# Approximate values from a learned model for real and hypothetical materials

CrPt/HfO₂ interface; ML-r2SCAN meta-GGA (remark: a learned potential made the glass); unrelaxed work of adhesion: 2.63 J/m²
Cs₂CaNb₂O₇ in #139, (1 1 2) slab, from the bulk band edges; ML-r2SCAN meta-GGA; E_vac − E_VBM: 4.91 eV
As₃₇At₁₇Sb₆Se₄₀ glass; ML-r2SCAN+D3 (remark: a learned potential made the glass); ΔE_f: -0.03 eV atom⁻¹
CaSe₂O₆ in #65; ML-r2SCAN meta-GGA; G: 22.2 GPa
MgScAlON2 in Cmc21; ML-HSE06 hybrid DFT; estimated band gap: 3.64 eV
interface of InₓGa₁₋ₓAs (x = 0.8125) with InₓGa₁₋ₓP (x = 0.9375) grown on InP(001); ML-HSE06 + spin-orbit coupling (remark: this method failed a lab check); band offset CBM(In₀.₉₃₇₅Ga₀.₀₆₂₅P) − CBM(In₀.₈₁₂₅Ga₀.₁₈₇₅As): 0.44 eV
Li₂AgLu₄Rh₅F₃₀ in #147, (0001) slab; ML-r2SCAN meta-GGA; E_surf: 0.56 J/m²
La₂H₃S₆N₇ in #107; ML-HSE06 hybrid DFT; estimated band gap: 3.29 eV